The numbers that follow are not calculations or measurements: all are machine-learned estimates of what the specified method would give. Some random noise has been added.

In surrogate HSE06, the pair binding strength (energy by which the neutral pair lies below its separate neutral constituents) associated with a defect pair in BN (F-43m) with a single Sc atom replacing B next to the Cl interstitial is 1.7 eV.
For reference, the surrogate HSE06 binding energy (drop in energy from two distant neutral defects to one neutral pair) for one W atom in an interstitial position with the Cl_P substitutional defect as its nearest neighbour in InP is about 1.0 eV.
At the surrogate HSE06 level, the defect binding energy (pair and separate parts all uncharged, positive means bound) for a vacant Ca site in fluorite CaF2 after capturing a single Cr interstitial is about 10.45 eV.
In the surrogate HSE06 description of Pd at an interstitial site adjacent to the Ti-on-Ga substitution in GaSb (F-43m), the pair binding strength (energy by which the neutral pair lies below its separate neutral constituents) is about 1.00 eV.
The predicted neutral-pair binding energy (positive when the pair is more stable than its separate neutral parts) for Ta occupying one In site directly beside the Pd-on-In substitution in zinc-blende InP, using surrogate HSE06, is 0.7 eV.
Surrogate HSE06 puts the neutral-pair binding energy (positive when the pair is more stable than its separate neutral parts) for a pair of adjacent defects in zinc-blende GaP comprising a single Br atom replacing P and the Ta_i defect at -0.1 eV.
Density functional theory with surrogate HSE06 puts the pair binding energy (neutral charge states, negative if unbound) for Si2N2O (Cmc21) with substitutional Cu on the N site sitting right next to a single F atom replacing O at 3.2 eV.
Turning to the first-neighbour pair formed by an interstitial Zn atom and Pd substituting for Zn in ZnS (F-43m), the surrogate HSE06 neutral-state binding energy amounts to 3.2 eV.
Within surrogate HSE06, the neutral-state binding energy for an extra Hf atom between lattice sites next to an interstitial Sc atom in zinc-blende AlAs comes to 1.0 eV.
In the case of the Br_As substitutional defect in the first coordination shell of a vacancy on the Al sublattice in zinc-blende AlAs, the binding energy (cost of moving the two defects far apart, all species neutral) from surrogate HSE06 is 3.8 eV.
Surrogate HSE06 puts the defect-defect binding energy for the first-neighbour pair formed by W substituting for Zn and the F_Te substitutional defect in zinc-blende ZnTe (remark: all defects neutral) at 0.64 eV.
For the pairwise binding energy of an extra W atom between lattice sites directly beside C substituting for Hf in HfO2 (P21/c) (remark: all defects neutral), surrogate HSE06 yields 3.8 eV.
The surrogate HSE06 value of the defect-pair binding energy (all species neutral, positive for attraction) for the Sb-on-N substitution and the V_N defect side by side in wurtzite GaN is 0.9 eV.
The pair dissociation energy (energy needed to split the neutral pair into isolated neutral defects) that surrogate HSE06 assigns to a vacant In site as a nearest neighbour of Ta on the In sublattice in crystalline InGaZnO4, with Ga and Zn ordered in rows is about 4.44 eV.
Surrogate HSE06 pairwise binding energy for the nearest-neighbour pair of substitutional Bi on the O site and As substituting for O in ZrO2 (remark: all defects neutral): 1.4 eV.
The defect-pair binding energy (all species neutral, positive for attraction) obtained with surrogate HSE06 for the O monovacancy as a nearest neighbour of Br substituting for O in α-quartz SiO2 is 1.8 eV.
If surrogate HSE06 is used for a single Mn atom replacing Hf and vanadium at an interstitial site in adjacent positions in the HfSiO4 (I41/amd) lattice, the resulting binding energy (energy released when two neutral defects form a neutral pair) is 9.1 eV.
Evaluating the pair binding strength (energy by which the neutral pair lies below its separate neutral constituents) for the nearest-neighbour configuration of the H_O substitutional defect and interstitial Ti in LaAlO3 (R-3c) with surrogate HSE06 gives 2.0 eV.
